Machine-learning estimates, not calculations

Crystal & Space group & System & Method & Remark & Result \\
\hline
wurtzite GaN & P63mc & Al on Ga's site next to Te on N's site & estimated HSE06 & shallow levels aren't counted & energy of the +2/+1 transition above the valence band top 0.18 eV \\
4H-SiC & - & Ga on Si's site next to interstitial Be & ML-predicted HSE06 & shallow levels aren't counted & ε(+1/-1) − E_V 2.68 eV \\
monoclinic ZrO2 & - & Ni interstitial with Si on the Zr sublattice as its nearest neighbour & ML-estimated HSE06 & - & binding energy for Si_Zr(0) + Ni_i(0) → Si_Zr–Ni_i(0) 1.22 eV \\
m-HfO2 & - & C atom at an interstitial site paired with a Li interstitial & ML-HSE06 & - & pair binding energy (C_i(-3) + Li_i(0) → C_i–Li_i(-3)) 1.5 eV \\